{"formula": "Ta alloyed with Sb (T = 500 K)", "xc": "ML-r2SCAN", "free energy of segregation to grain boundaries [eV]": -0.74}